Estimates for ideal, clean interfaces

With ML-predicted r2SCAN+rVV10, we obtain for YPt3(110) [Pm-3m] with a PtSi(101) [Pnma] overlayer a separation work of 4.01 J/m2.

Calculations on RuP2(101) [Pnnm] with a KZnF3(100) [Pm-3m] overlayer with ML-predicted r2SCAN+rVV10 yield a separation work of 0.97 J/m2.